These calculated values have been blurred a little, so none is exact

At the approximate HSE06 level, the Li_Ga-H_i pair in β-Ga2O3 (remark: the host may rearrange around Li_Ga–H_i(+2)) shows a ε(+2/+1) above the valence band maximum of 0.63 eV.